Estimated by a model fitted to DFT

Cmc21 MoP2(021) on Fm-3m ThSe(100) by ML-predicted r2SCAN+rVV10 → work of separation (WoS) 1.9 J m-2
Mg (0001)/delafossite-structured PdCoO2 (01−11) stack by ML-predicted r2SCAN+rVV10 (remark: this method has passed no lab check, and failed one on pairs that react) → interfacial cleavage energy 3.2 J m-2
ScAl3 (100) (Pm-3m)/Nb3Pt (100) (Pm-3n) interface by ML-predicted r2SCAN+rVV10 → work of separation (WoS) 3.8 J m-2
I-42d AgGaSe2(101) on P212121 KAs(010) by ML-predicted r2SCAN+rVV10 → work of separation (WoS) 0.3 J m-2